These calculated values have been blurred a little, so none is exact.

System: Mg in place of Ge or Si at the interface of Ge on Si(001) (1.69×10¹⁴ per cm²); functional: approximate r²SCAN; interface segregation energy E_seg with respect to bulk Ge: about 0.05 eV.
The approximate r2SCAN (VASP, relaxed) value of the change in n-type Schottky barrier height for a-Ti₀.₃₃Si₀.₆₇/Si interface model 2 with Ga_Si in plane 4 (site 4, 4 Si in the first shell) is about 0.63 eV.
Estimated ΔEc (In₀.₆₂₅Al₀.₃₇₅P relative to In₀.₂₅Ga₀.₇₅As₀.₁₈₇₅P₀.₈₁₂₅) for the In₀.₂₅Ga₀.₇₅As₀.₁₈₇₅P₀.₈₁₂₅/Al₀.₃₇₅In₀.₆₂₅P interface, pseudomorphic on GaAs(001) (approximate HSE06 + SOC): 0.1 eV.
Q: What is the approximate r2SCAN+rVV10 with HSE06 band edges ΔEv (Ga₂O₃ relative to GeAsSe) for GeAsSe (001) (Pnna) covered by Ga₂O₃ (011̄2) (R3̄c)? A: -1.23 eV.
Result for Ga substituting for Ge or Si at the interface of Ge grown on Si₀.₂₅Ge₀.₇₅(001) (1.59×10¹⁴ per cm²) (remark: the alloy is an ordered stand-in), approximate r²SCAN level, partition energy ΔE (in Ge − in Si₀.₂₅Ge₀.₇₅): -0.2 eV.
For Laᵢ diffusion in ordered crystalline InGaZnO₄ (+3 charge state) (remark: In r2SCAN another form that isn't compact lies up to 0.5 eV below the one that the barrier counts from), approximate r²SCAN gives the upper bound on the 3D migration barrier as about 2.4 eV.
